Predictions of a model fitted to DFT for real and hypothetical materials:

1. trigonal Ir7Cu2 (P-31m): ML-DFT-r2SCAN characteristic Debye temperature Θ 392 K